Estimated by a model fitted to DFT

| Formula | System | Theory | Binding energy evaluated at mid-gap [eV] |
|---|---|---|---|
| Hf0.5Zr0.5O2 in hafnia's polar orthorhombic form, with Hf and Zr in alternate (001) planes | Be on the Hf sublattice with one Fe atom in place of a host Hf atom as its nearest neighbour | ML-HSE06 | -0.06 |